Estimates, from a fitted model

For each compound: ML-estimated thermal conductivity [W/(m K)]; ML-estimated bulk modulus B [GPa]
KSiSO4F = 1.92 29.0
Pr1.98Nd0.02O3 = 2.71 133
PbC2Cl12 = 0.74 9.1
MgBi2Sb2Se4S3 = 0.67 44.1
Cs3KCl4 = 0.75 17.9
TmScSb = 11.2 75
GaPAu = 4.65 87
BeSiP2 = 65 105
Si0.9C0.1 = 31.0 110
BiORbSe = 0.72 34.6
Zr3Pd3As4 = 3.14 141
Nb0.5O0.5CrP = 4.27 171
AlOF (aluminium oxyfluoride) = 25.0 156
SbCoS3 = 2.11 38.0
Na3Sm2Br9 = 0.56 16.5
MgFeSb = 7.8 66
La2Co2HgS7 = 1.01 67
Nd3Mn5O12 = 2.72 144
Ca4ErIn3O10 = 2.18 131
AsTe2 = 7.8 34.3
Na6MgO4 = 4.30 59
Tb2Ni12As7 = 4.02 150
BaS4Y2 = 1.89 65
SiAlTe3 = 1.24 32.1